Machine-learning estimates, not calculations

Task: estimate the ML-estimated r2SCAN+rVV10 result for P-1 HfZrO4(001) [baddeleyite (001)] on I-43d Sc4C3(100).
Answer: work of separation per unit area 2.33 J/m2

Q: What does ML-estimated r2SCAN+rVV10 give for Pm-3m RuAl(110)/Pm-3m FeCo(110)?
A: The work of separation per unit area is 4.24 J/m2.

Q: What does ML-estimated r2SCAN+rVV10 give for Pm-3m LaAlO3(110)/Pnma YScO3(100)?
A: The work of separation per unit area is 3.35 J/m2.

Q: What does ML-estimated r2SCAN+rVV10 give for Im-3m W(110)/R-3 SbI3(10-11) (remark: this method failed a lab check: work of separation)?
A: The work of separation per unit area is 1.89 J/m2.